Estimates, from a fitted model

Columns: ML-estimated fundamental band gap [electron-volts]; ML-estimated hardness [gigapascals]
AlSnAsSe, 1.01, 2.35
SrFeRhO4, 1.25, 7.5
ZnB2O4, 6.36, 14.0
Rb3ScCl5.75F0.25, 5.46, 0.84
Pb3C4N4O4F4 [Pbcn], 4.21, 1.62
GaP0.2Sb0.8, 0.87, 5.1
DyP6, 0.75, 6.0
K2CoAs2O7, 3.24, 2.64